Estimated by a model fitted to DFT

ML-predicted r2SCAN run on α-quartz silica, migration of the boron interstitial, q = +1 finished: migration barrier = 1.67 eV
ML-predicted r2SCAN run on Y2O3 (Ia-3), Mn migration by the interstitial mechanism, bixbyite, charge 0 finished: migration barrier = 0.69 eV
ML-r2SCAN run on zincblende cadmium telluride, migration of the boron interstitial, q = -1 finished: migration barrier = 0.77 eV
ML-HSE06 run on zincblende indium phosphide, migration of the nickel interstitial, q = 0 finished: migration barrier = 0.67 eV
ML-HSE06 run on SnO2 (P42/mnm), H migration by the interstitial mechanism, rutile, charge -1 finished: migration barrier = 0.59 eV
ML-r2SCAN run on SnO (P4/nmm), C migration by the vacancy mechanism, tetragonal, on O's site, paired with a vacancy of O, charge -2 finished: migration barrier = 2.03 eV
estimated HSE06 run on LaAlO3 (R-3c), S migration by the interstitial mechanism, rhombohedral, charge -2 finished: migration barrier = 1.23 eV
estimated r2SCAN run on bixbyite scandium oxide, vacancy-mediated iron diffusion on the scandium sublattice, q = +2 finished: migration barrier = 2.62 eV
surrogate HSE06 run on ZnSe (F-43m), Cr migration by the interstitial mechanism, zinc-blende, charge +2 finished: migration barrier = 0.7 eV
surrogate HSE06 run on MoS2 (P63/mmc), P migration by the interstitial mechanism, bulk 2H, charge +3 finished: migration barrier = 1.37 eV
ML-predicted HSE06 run on tetragonal zirconia, vacancy-mediated selenium diffusion on the oxygen sublattice, q = -2 finished: migration barrier = 3.39 eV
ML-r2SCAN run on rocksalt titanium nitride, vacancy-mediated fluorine diffusion on the titanium sublattice finished: migration barrier = 3.52 eV
ML-estimated HSE06 run on Cu2O (Pn-3m), Si migration by the interstitial mechanism, cuprite, charge +4 finished: migration barrier = 1.13 eV
ML-r2SCAN run on orthorhombic yttrium fluoride, migration of the bromine interstitial, q = +1 finished: migration barrier = 0.91 eV
ML-estimated r2SCAN run on rocksalt tantalum carbide, vacancy-mediated silicon diffusion on the carbon sublattice finished: migration barrier = 3.95 eV
ML-predicted r2SCAN run on TiO2 (P42/mnm), As migration by the vacancy mechanism, rutile, on O's site, paired with a vacancy of O, charge +1 finished: migration barrier = 1.88 eV
ML-r2SCAN run on InGaAs2 (P-4m2), W migration by the interstitial mechanism, ordered zinc-blende, charge +2 finished: migration barrier = 0.95 eV
ML-predicted r2SCAN run on rhombohedral yttrium oxyfluoride, migration of the chromium interstitial, q = +2 finished: migration barrier = 2.03 eV
estimated HSE06 run on zincblende zinc sulfide, migration of the aluminum interstitial, q = +3 finished: migration barrier = 1.55 eV
estimated HSE06 run on Si2N2O (Cmc21), Mn migration by the interstitial mechanism, orthorhombic, charge +1 finished: migration barrier = 0.35 eV
ML-estimated HSE06 run on diamond-cubic carbon, migration of the nickel interstitial, q = +1 finished: migration barrier = 0.46 eV
ML-estimated r2SCAN run on rutile germanium dioxide, vacancy-mediated iron diffusion on the germanium sublattice, q = -3 finished: migration barrier = 2.83 eV
ML-estimated r2SCAN run on HfO2 (P21/c), Co migration by the interstitial mechanism, monoclinic, charge +1 finished: migration barrier = 2.82 eV
ML-predicted HSE06 run on rocksalt magnesium oxide, migration of the phosphorus interstitial, q = +5 finished: migration barrier = 3.23 eV
surrogate r2SCAN run on zincblende zinc telluride, vacancy-mediated zirconium diffusion on the zinc sublattice, q = 0 finished: migration barrier = 1.48 eV
ML-estimated r2SCAN run on CaF2 (Fm-3m), Sb migration by the interstitial mechanism, fluorite-type, charge +1 finished: migration barrier = 1.08 eV
ML-predicted r2SCAN run on zincblende gallium antimonide, vacancy-mediated tungsten diffusion on the gallium sublattice, q = 0 finished: migration barrier = 2 eV
surrogate r2SCAN run on rocksalt zirconium nitride, vacancy-mediated iodine diffusion on the nitrogen sublattice finished: migration barrier = 3.79 eV
estimated r2SCAN run on zincblende gallium phosphide, migration of the selenium interstitial, q = +2 finished: migration barrier = 1.37 eV
surrogate r2SCAN run on ordered crystalline IGZO, migration of the arsenic interstitial, q = +1 finished: migration barrier = 0.84 eV
estimated r2SCAN run on diamond-cubic silicon, migration of the chlorine interstitial, q = -1 finished: migration barrier = 1.21 eV
surrogate r2SCAN run on zincblende aluminum arsenide, migration of the fluorine interstitial, q = +1 finished: migration barrier = 1.37 eV